Estimated by a model fitted to DFT

At the ML-r2SCAN+rVV10 level, R-3m AgScO2 (01-12) covered by P4/nmm Ba2OTe (001) shows a W_sep of 0.5 J/m2.
At the ML-r2SCAN+rVV10 level, Cmcm titanium disilicide (001) covered by Cmcm yttrium monosilicide (010) shows a W_sep of 1.93 J/m2.
According to ML-r2SCAN+rVV10, P6_322 nickel nitride (0001) covered by P6_3/mmc strontium (10-11) has a W_sep of 3.08 J/m2.
According to ML-r2SCAN+rVV10, P6_3/mmc tungsten disulfide (0001) covered by Pm-3m MgAg (100) (remark: this method failed a lab check: work of separation) has a W_sep of 0.88 J/m2.
At the ML-r2SCAN+rVV10 level, the barium (110)–osmium dioxide (110) interface (remark: this method has passed no lab check, and failed one on pairs that react) shows a W_sep of 2.85 J/m2.
According to ML-r2SCAN+rVV10, I-42d CuGaS2(101) on P-3m1 SnS2(0001) has a W_sep of 0.3 J/m2.
According to ML-r2SCAN+rVV10, the gold (001)–rhodium silicide (001) interface (remark: this method has passed no lab check, and failed one on pairs that react) has a W_sep of 2.39 J/m2.
According to ML-r2SCAN+rVV10, Fm-3m TaN(100) on Fm-3m RbH(110) (remark: this method failed a lab check: work of separation) has a W_sep of 0.81 J/m2.
At the ML-r2SCAN+rVV10 level, P6/mmm YSi2(10-11) on I4/mcm Ni2B(110) shows a W_sep of 3.62 J/m2.
According to ML-r2SCAN+rVV10, R-3m Y2C(0001) on P63mc ZnO(0001)A (remark: this method failed a lab check: work of separation) has a W_sep of 4.33 J/m2.
According to ML-r2SCAN+rVV10, Pnnm osmium diantimonide (010) covered by P-3m1 titanium ditelluride (0001) (remark: this method failed a lab check: work of separation) has a W_sep of 0.38 J/m2.
At the ML-r2SCAN+rVV10 level, Pm-3m LaPd3 (110) covered by P4/mmm iron palladium (101) shows a W_sep of 2.97 J/m2.
According to ML-r2SCAN+rVV10, R-3m Ba3Nb2O8 (0001) covered by Pnma barium iodide (001) has a W_sep of 0.57 J/m2.
At the ML-r2SCAN+rVV10 level, I4/mmm SrGa4 (101) covered by P6/mmm aluminum diboride (10-11) shows a W_sep of 1.78 J/m2.
According to ML-r2SCAN+rVV10, P4/nmm BaZrN2 (001) covered by Pn-3m cuprous oxide (110) has a W_sep of 2.16 J/m2.
At the ML-r2SCAN+rVV10 level, I4/mmm bismuth oxyselenide (103) covered by I4/mcm Cr5B3 (101) (remark: this method failed a lab check: work of separation) shows a W_sep of 2.47 J/m2.
According to ML-r2SCAN+rVV10, I41md NbAs(103) on Pm-3m YPd3(100) has a W_sep of 2.71 J/m2.
At the ML-r2SCAN+rVV10 level, Fm-3m rubidium hexachlorotellurate (110) covered by Pm-3m scandium fluoride (110) shows a W_sep of 0.31 J/m2.
At the ML-r2SCAN+rVV10 level, I4/mmm Ba2ZnN2 (101) covered by Fddd titanium disilicide (001) (remark: this method failed a lab check: work of separation) shows a W_sep of 0.66 J/m2.
According to ML-r2SCAN+rVV10, Fm-3m LaMg3 (110) covered by P4_2/n Hf3Ge (110) has a W_sep of 2.62 J/m2.
At the ML-r2SCAN+rVV10 level, Fm-3m lanthanum monotelluride (100) covered by Pm-3m ZrRh3 (100) shows a W_sep of 2.83 J/m2.
According to ML-r2SCAN+rVV10, P63/mmc Zr2InN(0001) on Pnma AlO2H(100) (remark: this method failed a lab check: work of separation) has a W_sep of 0.81 J/m2.
At the ML-r2SCAN+rVV10 level, the tin (100)–palladium monosilicide (111) interface (remark: this method has passed no lab check, and failed one on pairs that react) shows a W_sep of 1.54 J/m2.
According to ML-r2SCAN+rVV10, P-3m1 Ti2O(01-11) on Pm-3m LaB6(111) has a W_sep of 2.15 J/m2.